Estimated by a model fitted to DFT

Q: What does ML-r²SCAN+rVV10 give for the Ti(10-10)/RuAl(110) interface?
A: The separation work is 4.56 J/m².

Q: What does ML-r²SCAN+rVV10 give for the Co2MnGe(100)/RuO2(100) interface?
A: The separation work is 3.38 J/m².

Task: estimate the ML-r²SCAN+rVV10 result for Fd-3m C(111) on Pnma BiF3(010).
Answer: separation work 0.91 J/m²

Task: estimate the ML-r²SCAN+rVV10 result for P42/mnm CrO2(110) on Cmcm VB(001).
Answer: separation work 3.37 J/m²

Task: estimate the ML-r²SCAN+rVV10 result for the Ti(0001)/Mo(110) interface.
Answer: separation work 5.53 J/m²

Q: What does ML-r²SCAN+rVV10 give for the Ni3N(10-11)/Zn(0001) interface?
A: The separation work is 3.65 J/m².

Q: What does ML-r²SCAN+rVV10 give for the TiSi2(021) [Cmcm]/Rh(110) interface?
A: The separation work is 5.38 J/m².

Task: estimate the ML-r²SCAN+rVV10 result for the TiSe(10-10)/CaTi2O4(001) interface.
Answer: separation work 1.02 J/m²

Q: What does ML-r²SCAN+rVV10 give for the YB12(111)/Pt2Si3(0001) interface?
A: The separation work is 2.99 J/m².

Q: What does ML-r²SCAN+rVV10 give for the Be(0001)/BaTe3(001) interface (remark: this method failed a lab check: work of separation)?
A: The separation work is 0.63 J/m².

Task: estimate the ML-r²SCAN+rVV10 result for the As(0001)/HfB2(0001) interface.
Answer: separation work 2.18 J/m²

Task: estimate the ML-r²SCAN+rVV10 result for the Hf(0001)/TaRu(101) interface.
Answer: separation work 4.44 J/m²